{"formula": "LiGeF3", "sg": "R3m", "xc": "ML-r2SCAN", "isotopically pure average lattice thermal conductivity at room temperature (r2SCAN, BTE) [W/(m·K)]": 2.52}
{"formula": "BaSn7P6WO30", "sg": "C2/c", "xc": "ML-r2SCAN", "elastic shear modulus [GPa]": 31.6}
{"formula": "ordered Zr0.75Ti0.25Cu5Pt4", "sg": "P4/mmm", "xc": "ML-r2SCAN", "plasma frequency [eV]": 3.53}
{"formula": "face-centered cubic Li", "case": "dilute limit of Mn doping", "xc": "ML-r2SCAN", "solution energy relative to the elemental solute [eV]": 0.65}
{"formula": "MgEr/Cd2SeTe (001) contact", "xc": "ML-r2SCAN with HSE06 band edges", "remark": "this method failed a lab check; 4f levels left out", "Schottky barrier to the conduction band [eV]": -0.27}
{"formula": "Cd2Cu2BiTe4Cl9", "sg": "C2/c", "case": "(111) surface", "xc": "ML-r2SCAN+rVV10", "surface formation energy [J m-2]": 0.26}
{"formula": "amorphous 81.8Al₂O₃-18.2ZrO₂ (mol%)", "xc": "ML-r2SCAN", "remark": "a learned potential made the glass", "zero-frequency dielectric constant": 9.9}
{"formula": "Rb2Be3TlGaF12", "sg": "C2/m", "xc": "ML-r2SCAN", "valence-band hole effective mass [mₑ]": 9.7}
{"formula": "Nd(IO3)3", "sg": "P21/c", "xc": "ML-r2SCAN", "electron effective mass [mₑ]": 2.36}
{"formula": "Y3Zn2Al", "sg": "P-3m1", "xc": "ML-r2SCAN+rVV10", "elastic shear modulus [GPa]": 41.8}
{"formula": "CuZn2GaTe4", "sg": "I-42m", "case": "substitutional Rb on the Zn site", "xc": "an ML model of the study of a defect (r2SCAN, against HSE06's band edges)", "remark": "further charges may be stable", "energy of formation of the defect with the Fermi energy at the gap centre, in the growth limit that favours it [eV]": 2.22}
{"formula": "BiAl4N5", "sg": "Cmc21", "xc": "ML-HSE06", "predicted band gap [eV]": 2.26}
{"formula": "Ca2Sc8Fe7Sb8S2", "sg": "P-4m2", "xc": "ML-PBEsol", "bulk modulus [GPa]": 97}
{"formula": "K2GeTeO6", "sg": "R3", "case": "(0001) surface, from the bulk band edges", "xc": "ML-r2SCAN", "VBM depth below vacuum [eV]": 4.15}
{"formula": "GaZr4N2S", "sg": "P-6m2", "xc": "ML-r2SCAN", "direction-averaged coefficient of linear thermal expansion (CLTE) at room temperature [ppm/K]": 8.2}
{"formula": "melt-quenched amorphous Si0.68Ti0.21Al0.11O1.945", "xc": "ML-r2SCAN with HSE06's shift", "remark": "a learned potential made the glass; this method failed a lab check", "predicted Tauc optical gap [eV]": 4.73}
{"formula": "Cd2CaS4", "sg": "Pnma", "xc": "ML-r2SCAN", "elastic shear modulus [GPa]": 18.8}
{"formula": "titanium aluminum carbide 312/cadmium telluride (110) contact", "xc": "ML-r2SCAN with HSE06 band edges", "remark": "this method failed a lab check", "Schottky barrier to the conduction band [eV]": 0.01}
{"formula": "melt-quenched amorphous Mg0.47Zn0.31Al0.22O1.11", "xc": "ML-r2SCAN with HSE06's shift", "remark": "a learned potential made the glass; this method failed a lab check", "predicted Tauc optical gap [eV]": 3.51}
{"formula": "Zr5S4", "sg": "I4/m", "case": "(231) surface", "xc": "ML-r2SCAN", "adsorption energy E_ads of H at the r2SCAN level [eV]": -0.74}
{"formula": "La2TlN3", "sg": "C2/c", "case": "La antisite on the Tl site", "xc": "ML-r2SCAN with HSE06 band edges", "remark": "further charges may be stable", "ε(0/+1) − Ev [eV]": 0.46}
{"formula": "1L-ZrS2 on a nickel disilicide (110) electrode", "xc": "ML-r2SCAN+rVV10", "Wad (unrelaxed) [J m-2]": 0.39}
{"formula": "1L-PdSe2 on a molybdenum (111) electrode", "xc": "ML-r2SCAN+rVV10", "Wad (unrelaxed) [J m-2]": 5.21}
{"formula": "melt-quenched amorphous SiScOxNy (Si:Sc = 51:49, O:N = 73:27)", "xc": "ML-r2SCAN", "remark": "a learned potential made the glass", "predicted bandgap with tail states [eV]": 3.24}